Estimates, from a fitted model

Columns: ML-estimated band gap [eV]; ML-estimated thermal conductivity k [W/(cm K)]; ML-estimated elastic modulus [gigapascals]; ML-estimated hardness [GPa]; ML-estimated fusion temperature [K]
BiOCl0.31Br0.69 is 2.8 0.0094 62 1.20 910
Mg5Te4Se0.92S0.08 is 3.3 0.0316 35.7 1.21 1400
KSmTe2 is 2.2 0.0181 43.3 1.23 1500
PdC2I8 is 1.8 0.0097 12.2 0.98 410
SrNi0.1Zn1.9N2 is 1.6 0.0468 180 7.5 1600
CsSe2Tb is 2.9 0.0158 57 1.64 1700
MgTe0.56Se0.44 is 3.4 0.0460 38.3 1.23 1500
LiCdAs is 0.60 0.0437 81 2.70 1200
BaH2O6Se2 (No. 2) is 4.8 0.0128 37.3 2.08 790
O8Se2SmV is 2.7 0.0161 93 4.59 1000
NdEr3S5.3Se0.7 (No. 11) is 2.3 0.0142 90 3.51 1800
Ca2GdLaSe5 is 2.1 0.0094 71 2.42 1700
MgO10P2Sn2 is 5.0 0.054 159 7.9 1600
Fe2Nd2O10SrW is 2.1 0.0194 162 7.5 1800
Pb0.99Ba0.01CO3 is 4.4 0.0104 60 1.81 1100
CsSnBiO4 is 3.1 0.0124 69 3.84 1200
Zn0.2Mg0.8Ga2O4 is 5.2 0.090 230 12.7 2000
K2Pd0.94I0.06Pb3Se8 is 1.1 0.0058 29.5 0.89 820
P4/nmm Nd0.03Dy0.97ClO is 5.5 0.0296 108 2.97 1700
K3CoO3 is 1.2 0.0156 36.6 2.13 1100
AgSe2Tb is 1.7 0.0089 63 1.44 1400
CsGaGeS4 is 3.5 0.0131 29.9 2.11 1100
BLaO12Se3 is 5.2 0.0198 58 3.85 860
BiCl2O3RbZn2 is 4.0 0.0111 39.1 2.06 1000
Pnma KSrTaS4 is 2.8 0.0112 33.2 1.70 1200
Cs2SnBr4.83Cl1.17 is 3.3 0.0053 14.2 0.68 800
Gd2NiO4 is 3.5 0.0297 177 6.9 2200
Ba3Ca2Mn4Al2O12 is 3.2 0.0183 134 6.5 1800
As4InSe8 is 1.4 0.0075 33.7 0.99 740
Nb2SnTe4 is 0.17 0.0122 76 2.40 1400
CsK3Se8Sn3 is 2.1 0.0060 22.9 1.01 880
Lu2ZnSe4 is 1.9 0.0214 68 2.85 1700